Approximate values: calculated results with some random noise added.

Approximate HSE06 + spin-orbit coupling puts the valence band offset E_v(Al₀.₄₃₇₅Ga₀.₅₆₂₅N) − E_v(Al₀.₁₈₇₅Ga₀.₈₁₂₅N) for Al₀.₄₃₇₅Ga₀.₅₆₂₅N/Al₀.₁₈₇₅Ga₀.₈₁₂₅N grown on GaN(0001) (remark: this method failed a lab check: barrier for holes) at -0.1 eV.
The entry for In₀.₁₈₇₅Ga₀.₈₁₂₅As₀.₆₂₅Sb₀.₃₇₅/In₀.₃₇₅Ga₀.₆₂₅P₀.₃₇₅Sb₀.₆₂₅ grown on In₀.₇₅Ga₀.₂₅As(001) records the approximate HSE06 + spin-orbit coupling valence band offset E_v(In₀.₁₈₇₅Ga₀.₈₁₂₅As₀.₆₂₅Sb₀.₃₇₅) − E_v(In₀.₃₇₅Ga₀.₆₂₅P₀.₃₇₅Sb₀.₆₂₅) as 0.01 eV.
Method: approximate dielectric-dependent hybrid + spin-orbit coupling; property: valence band offset E_v(β-AlIn₀.₂₅Ga₀.₇₅O₃) − E_v(β-Al₀.₂₅Ga₁.₇₅O₃); structure: β-AlIn₀.₂₅Ga₀.₇₅O₃/β-Al₀.₂₅Ga₁.₇₅O₃ grown on β-Al₁.₂₅Ga₀.₇₅O₃(2̄01) (remark: this method failed a lab check: barrier for holes); value: about -0.09 eV.
Note that the approximate HSE06 + spin-orbit coupling valence band offset E_v(GaAs) − E_v(Al₀.₅₆₂₅Ga₀.₄₃₇₅As) for GaAs/Al₀.₅₆₂₅Ga₀.₄₃₇₅As grown on GaAs(110) is about 0.18 eV.
Entry for GaAs/In0.25Al0.75As on GaAs(001): approximate HSE06 + spin-orbit coupling valence band offset E_v(GaAs) − E_v(In₀.₂₅Al₀.₇₅As) = about 0.43 eV.
Applied to ZnO/Mg₀.₁₂₅Cd₀.₀₆₂₅Zn₀.₈₁₂₅O grown on ZnO(101̄0) (remark: this method failed a lab check: barrier for holes), approximate HSE06 + spin-orbit coupling gives the valence band offset E_v(ZnO) − E_v(Mg₀.₁₂₅Cd₀.₀₆₂₅Zn₀.₈₁₂₅O) as -0.11 eV.
Density functional theory with approximate HSE06 + spin-orbit coupling puts the valence band offset E_v(AlAs₀.₃₁₂₅P₀.₆₈₇₅) − E_v(AlP) for AlAs₀.₃₁₂₅P₀.₆₈₇₅/AlP grown on GaAs(001) at about 0.2 eV.
For a system consisting of GaAs/Si0.0625Ge0.9375 on GaAs(110), the approximate HSE06 + spin-orbit coupling valence band offset E_v(GaAs) − E_v(Si₀.₀₆₂₅Ge₀.₉₃₇₅) is -0.60 eV.
Approximate HSE06 + spin-orbit coupling predicts the valence band offset E_v(In₀.₁₂₅Al₀.₃₁₂₅Ga₀.₅₆₂₅P) − E_v(AlP) for In₀.₁₂₅Al₀.₃₁₂₅Ga₀.₅₆₂₅P/AlP grown on AlP(001) to be about 0.55 eV.
Approximate HSE06 + spin-orbit coupling puts the valence band offset E_v(In₀.₅₆₂₅Al₀.₂₅Ga₀.₁₈₇₅As) − E_v(InP) for In0.5625Al0.25Ga0.1875As/InP on InP(001) at 0.53 eV.
At the approximate dielectric-dependent hybrid + spin-orbit coupling level, the valence band offset E_v(Ba₀.₅Sr₀.₅Sn₀.₂₅Ti₀.₇₅O₃) − E_v(Ca₀.₅Pb₀.₅SnO₃) for Ba₀.₅Sr₀.₅Sn₀.₂₅Ti₀.₇₅O₃/Ca₀.₅Pb₀.₅SnO₃ grown on Ba₀.₅Sr₀.₅Sn₀.₂₅Ti₀.₇₅O₃(001) is -1.0 eV.
In this work, the valence band offset E_v(Si₀.₉₀₆₂₅Sn₀.₀₉₃₇₅) − E_v(Si₀.₅₆₂₅Ge₀.₄₃₇₅) for Si₀.₉₀₆₂₅Sn₀.₀₉₃₇₅/Si₀.₅₆₂₅Ge₀.₄₃₇₅ grown on Si₀.₄₀₆₂₅Ge₀.₅₉₃₇₅(001) at the approximate HSE06 + spin-orbit coupling level is about -0.20 eV.
What does approximate HSE06 + spin-orbit coupling give for the valence band offset E_v(In₀.₁₂₅Al₀.₈₇₅Sb) − E_v(In₀.₂₅Ga₀.₇₅As₀.₅Sb₀.₅) of In₀.₁₂₅Al₀.₈₇₅Sb/In₀.₂₅Ga₀.₇₅As₀.₅Sb₀.₅ grown on GaSb(001)? about -0.41 eV.
The approximate HSE06 + spin-orbit coupling value of the valence band offset E_v(Zn₀.₂₅Mg₀.₇₅Se) − E_v(Hg₀.₅Zn₀.₅Se) for Zn₀.₂₅Mg₀.₇₅Se/Hg₀.₅Zn₀.₅Se grown on InP(001) is about -1.0 eV.
Modelling InP/In0.6875Ga0.3125P on InP(001) with approximate HSE06 + spin-orbit coupling, one finds that the valence band offset E_v(InP) − E_v(In₀.₆₈₇₅Ga₀.₃₁₂₅P) is 0.0 eV.
Approximate HSE06 + spin-orbit coupling predicts the valence band offset E_v(Al₀.₈₇₅Ga₀.₁₂₅As) − E_v(GaAs) for Al₀.₈₇₅Ga₀.₁₂₅As/GaAs grown on AlAs(110) to be about -0.45 eV.
For reference, the approximate HSE06 + spin-orbit coupling valence band offset E_v(In₀.₆₂₅Al₀.₃₁₂₅Ga₀.₀₆₂₅P) − E_v(In₀.₃₁₂₅Al₀.₆₈₇₅As₀.₃₁₂₅P₀.₆₈₇₅) for In₀.₆₂₅Al₀.₃₁₂₅Ga₀.₀₆₂₅P/In₀.₃₁₂₅Al₀.₆₈₇₅As₀.₃₁₂₅P₀.₆₈₇₅ grown on GaAs(001) is about 0.19 eV.
